# Predictions of a model fitted to DFT for known or invented materials

At the ML-DFT (r2SCAN) level, Mg dissolved in Cu at 650 K shows a ΔG_seg at grain boundaries of -0.5 eV.
According to ML-hybrid DFT (HSE06), Ag2Al2Te3S [C2] has a high-frequency relative permittivity of 6.7.